Machine-learning estimates, not calculations

{"formula": "PtSe2(0001) on a LaZn(100) substrate", "xc": "ML-predicted r2SCAN+rVV10", "work of interfacial separation [J/m2]": 1.97}
{"formula": "Ni3P(101) on a Cu6Sn5(110) substrate", "xc": "ML-predicted r2SCAN+rVV10", "work of interfacial separation [J/m2]": 2.55}
{"formula": "Pt(001)/YTaO4(010)", "xc": "ML-predicted r2SCAN+rVV10", "remark": "this method failed a lab check: a work of adhesion's change between two substrates", "work of separation (WoS) [J/m2]": 0.85}
{"formula": "Sc(0001) on CoSi2(110) (fluorite structure)", "xc": "ML-predicted r2SCAN+rVV10", "remark": "this method has passed no lab check, and failed one on pairs that react", "work of separation (WoS) [J/m2]": 4.26}
{"formula": "LuMg(111) on a hexagonal MoS2(0001) substrate", "xc": "ML-predicted r2SCAN+rVV10", "remark": "this method failed a lab check: work of separation", "work of interfacial separation [J/m2]": 1.63}
{"formula": "Ta(110)/TiSi-terminated Ti5Si3(10−11)", "xc": "ML-predicted r2SCAN+rVV10", "remark": "this method has passed no lab check, and failed one on pairs that react", "work of separation (WoS) [J/m2]": 4}
{"formula": "Fm-3m Co2FeGa(100) on Pna21 CdP2(100)", "xc": "ML-predicted r2SCAN+rVV10", "remark": "this method failed a lab check: work of separation", "work of interfacial separation [J/m2]": 1.81}
{"formula": "Ca(111)/Ti-terminated Ti2GaC(0001)", "xc": "ML-predicted r2SCAN+rVV10", "remark": "this method has passed no lab check, and failed one on pairs that react", "work of separation (WoS) [J/m2]": 2.13}
{"formula": "SiO2(100) (P4_12_12) on a Mg2Sn(110) substrate", "xc": "ML-predicted r2SCAN+rVV10", "work of interfacial separation [J/m2]": 2.82}
{"formula": "Cu3Au(111)/Pd2Si(0001)", "xc": "ML-predicted r2SCAN+rVV10", "remark": "this method has passed no lab check, and failed one on pairs that react", "work of separation (WoS) [J/m2]": 2.71}
{"formula": "NbGe2(0001) on a ScNiSb(110) substrate", "xc": "ML-predicted r2SCAN+rVV10", "remark": "this method failed a lab check: work of separation", "work of interfacial separation [J/m2]": 2.38}
{"formula": "V2GaC(0001) on a ScAl3(110) substrate", "xc": "ML-predicted r2SCAN+rVV10", "work of interfacial separation [J/m2]": 3.77}
{"formula": "AuSn4(010) on a LiZn(100) substrate", "xc": "ML-predicted r2SCAN+rVV10", "work of interfacial separation [J/m2]": 1.62}
{"formula": "Sn(101) on a Pd2B(101) substrate", "xc": "ML-predicted r2SCAN+rVV10", "work of interfacial separation [J/m2]": 2.17}
{"formula": "ZrRu(100) on a RuO2(110) substrate", "xc": "ML-predicted r2SCAN+rVV10", "work of interfacial separation [J/m2]": 6.02}
{"formula": "Fm-3m Ir(100) on P21/c MoO2(010)", "xc": "ML-predicted r2SCAN+rVV10", "work of interfacial separation [J/m2]": 2.41}
{"formula": "I4/mmm WSi2(110) on P4mm BaTiO3(210)", "xc": "ML-predicted r2SCAN+rVV10", "remark": "this method failed a lab check: work of separation", "work of interfacial separation [J/m2]": 1.75}
{"formula": "Ni3P(110) on a Xe(100) substrate", "xc": "ML-predicted r2SCAN+rVV10", "remark": "this method failed a lab check: work of separation", "work of interfacial separation [J/m2]": 0.25}
{"formula": "Fm-3m Cu(110) on Pnma ThSe2(100)", "xc": "ML-predicted r2SCAN+rVV10", "remark": "this method failed a lab check: work of separation", "work of interfacial separation [J/m2]": 1.03}
{"formula": "Pmmn Cu3Al(001) on Pm-3m ScPt(110)", "xc": "ML-predicted r2SCAN+rVV10", "work of interfacial separation [J/m2]": 2.66}
{"formula": "Sr3GeO(100) on a GdAlO3(100) substrate", "xc": "ML-predicted r2SCAN+rVV10", "work of interfacial separation [J/m2]": 0.9}
{"formula": "LaSe(100) on an InGaSb2(001) [zincblende (100)] substrate", "xc": "ML-predicted r2SCAN+rVV10", "remark": "this method failed a lab check: work of separation", "work of interfacial separation [J/m2]": 1.37}
{"formula": "CoGe2(110) on a TaNi3(100) substrate", "xc": "ML-predicted r2SCAN+rVV10", "work of interfacial separation [J/m2]": 3.75}
{"formula": "Sr3As4(110) on a SrSnO3(010) substrate", "xc": "ML-predicted r2SCAN+rVV10", "work of interfacial separation [J/m2]": 1.53}